Machine-learning estimates, not calculations

ML-estimated r2SCAN+rVV10 predicts that the Ta5Si3 (211)/Mo3Si (100) interface has a work per unit area to separate the interface into two free surfaces of 4.46 J/m2.

ML-estimated r2SCAN+rVV10 gives the Na3P (10-10)/AlF3 (0001) interface a work per unit area to separate the interface into two free surfaces of 0.79 J/m2.

ML-estimated r2SCAN+rVV10 gives P4/nmm PaAs2(001) on Fm-3m Ir(110) a work per unit area to separate the interface into two free surfaces of 3.77 J/m2.

ML-estimated r2SCAN+rVV10 gives the SiC (110) [F-43m]/KSmS2 (10-14) interface a work per unit area to separate the interface into two free surfaces of 1.15 J/m2.